Estimates, from a fitted model

For each compound: ML-estimated electron effective mass [m₀]; ML-estimated formation enthalpy [eV/atom]
Cs3NdMo0.9S2.1O12, 7.7, -2.26
Li6TmB3Te9, 1.0, -0.67
GaInMn2O5, 0.31, -2.07
HgCr2Se2.4S1.6, 0.18, -0.66
Fe0.05As7.95S8.1, 1.3, -0.16
PdSe1.7Te0.3, 0.34, -0.28
Cd1.363Fe0.087In1.1Sn0.45O4, 0.21, -1.69
CaGe0.8Si0.2O3, 0.51, -2.81